Machine-learning estimates, not calculations

A nearest-neighbor pair of a Li atom at an interstitial site and interstitial Co in Si-I was studied in estimated HSE06, where its binding energy (Fermi level at the conduction band's bottom) equals 0.27 eV. Within estimated HSE06, a nearest-neighbor pair of Sr on the Si site and Si substituting for Hf in HfSiO4 (I41/amd) is found to have an energy lowering upon pairing, Si_Hf(0) + Sr_Si(-1) → Si_Hf–Sr_Si(-1) of 1.8 eV. Substitutional H on the Si site directly beside Ge substituting for C in 4H-SiC (P63mc) was studied in estimated HSE06, where its charge-conserving binding energy for Ge_C(0) + H_Si(-1) → Ge_C–H_Si(-1) equals 2.3 eV. Within estimated HSE06, the complex formed by an interstitial vanadium atom and Be on the Ca site in fluorite CaF2 is found to have a complex binding energy (isolated defects minus complex) for Be_Ca⁻¹ + vanadium_i⁰ → (Be_Ca–vanadium_i)⁻¹ of 2.21 eV. Within surrogate HSE06, the 1NN complex of Be at an interstitial site with Cr at an interstitial site in wurtzite GaN (P63mc) is found to have a binding energy for all-neutral constituents of 1.03 eV. Mg on Ga's site next to Sr on Ga's site in β-Ga2O3 (C2/m) was studied in surrogate HSE06, where its fixed-charge binding energy for Mg_Ga(0) + Sr_Ga(+1) → Mg_Ga–Sr_Ga(+1) equals 0.76 eV. S on O's site next to a vacancy of La in A-La2O3 was studied in ML-predicted HSE06, where its binding energy of the complex formed via S_O(+2) + v_La(-3) → S_O–v_La(-1) equals 2.45 eV. A complex of Al occupying one C site and the Cl-on-C substitution at nearest-neighbour separation in diamond was studied in ML-HSE06, where its binding energy (positive if they attract) (Fermi level at the conduction band's bottom) equals 1 eV.